# Properties predicted by machine learning for possibly hypothetical materials

With ML-HSEsol, we obtain for cubic Rb₃SbTe₄ (space group I4̄3m) (remark: without LO-TO splitting) an ω_max(Γ) of 193 cm⁻¹.
With ML-r2SCAN+rVV10, we obtain for rhombohedral Cs₆Sn₃HgS₁₃ (space group R3̄) (remark: without LO-TO splitting) an ω_max(Γ) of 446 cm⁻¹.
Calculations on triclinic C₃H₆LiO₇As (space group P1̄) with ML-r2SCAN+rVV10 (remark: without LO-TO splitting) yield an ω_max(Γ) of 3654 cm⁻¹.
Calculations on orthorhombic Ca₂MgB₂N₄ (space group Pmm2) with ML-r2SCANh (remark: without LO-TO splitting) yield an ω_max(Γ) of 1778 cm⁻¹.
With ML-r2SCAN+rVV10, we obtain for monoclinic ZrSr₂F₈ (space group C2/m) (remark: without LO-TO splitting) an ω_max(Γ) of 563 cm⁻¹.
With ML-r²SCAN, we obtain for orthorhombic K₆OSe₂ (space group Cmce) (remark: without LO-TO splitting) an ω_max(Γ) of 307 cm⁻¹.
With ML-r²SCAN, we obtain for monoclinic K₃Rb₃Y₂In₂Ga₂O₁₂ (space group Cc) (remark: without LO-TO splitting) an ω_max(Γ) of 703 cm⁻¹.
With ML-r²SCAN, we obtain for trigonal Gd₂CF₂ (space group P3̄m1) (remark: without LO-TO splitting) an ω_max(Γ) of 499 cm⁻¹.
Calculations on monoclinic KV(AsO₄)₂ (space group C2/m) with ML-r2SCAN+U (remark: without LO-TO splitting) yield an ω_max(Γ) of 1035 cm⁻¹.
With ML-HSE06, we obtain for hexagonal holmium aluminate (HoAlO₃) (space group P6₃/mmc) (remark: without LO-TO splitting) an ω_max(Γ) of 828 cm⁻¹.
Calculations on triclinic KSbClF₃ (space group P1̄) with ML-r²SCAN (remark: without LO-TO splitting) yield an ω_max(Γ) of 542 cm⁻¹.
Calculations on rhombohedral NdSm₃Ge₄O₁₄ (space group R3̄m) with ML-r²SCAN (remark: without LO-TO splitting) yield an ω_max(Γ) of 751 cm⁻¹.
With ML-r²SCAN, we obtain for ferroelectric potassium dihydrogen arsenate (remark: without LO-TO splitting) an ω_max(Γ) of 2714 cm⁻¹.
With ML-r²SCAN, we obtain for orthorhombic CaAlO(InO₃) (space group Ccc2) (remark: without LO-TO splitting) an ω_max(Γ) of 833 cm⁻¹.
With ML-r2SCAN+rVV10, we obtain for monoclinic Ba₂AgGaS₄ (space group P2₁/c) (remark: without LO-TO splitting) an ω_max(Γ) of 377 cm⁻¹.
With ML-r²SCAN, we obtain for rhombohedral Cu₄Hf₃O₈ (space group R3̄m) (remark: without LO-TO splitting) an ω_max(Γ) of 797 cm⁻¹.